ML-r²SCAN predicts that Al4B14Cu4Mg [P4_2/n] has a reflectance (450 nm) of 41.7 %.
ML-r²SCAN+rVV10 gives Ac3Sb2Te [Immm] a reflectance (450 nm) of 33.0 %.
ML-r²SCAN gives La2Ag4Zn3Sn [P-3m1] a reflectance (450 nm) of 52.8 %.
ML-r²SCAN gives Ca2Au3Zn6 [P-62m] a reflectance (450 nm) of 73.0 %.
ML-r²SCAN gives Bi2CHf4N [P-3m1] a reflectance (450 nm) of 48.9 %.
ML-r²SCAN predicts that AlSnTe2Ti4 [P-6m2] has a reflectance (450 nm) of 43.5 %.
ML-r²SCAN gives Au2CuGa3Hf3 [P2_1/m] a reflectance (450 nm) of 48.9 %.
ML-r²SCAN predicts that Ca8Rh4Sr [I4/mmm] has a reflectance (450 nm) of 45.1 %.
ML-r²SCAN gives CaCuIrSc [F-43m] a reflectance (450 nm) of 41.3 %.
ML-r²SCAN+rVV10 gives KLiAg2Cl6 [P1] a reflectance (450 nm) of 7.9 %.
ML-r²SCAN+rVV10 predicts that PSe [Fm-3m] has a reflectance (450 nm) of 84.5 %.
ML-r²SCAN gives MgZr5N3 [P63/mcm] a reflectance (450 nm) of 46.3 %.
ML-r²SCAN predicts that Fe2Si2Sm [I4/mmm] has a reflectance (450 nm) of 40.7 %.
ML-r²SCAN gives Ga2Zn4Zr3 [C2/m] a reflectance (450 nm) of 42.2 %.
ML-r²SCAN gives HfMgSn2 [Cmm2] a reflectance (450 nm) of 57.7 %.
ML-r²SCAN gives Er4Eu2NiRh [Amm2] a reflectance (450 nm) of 48.0 %.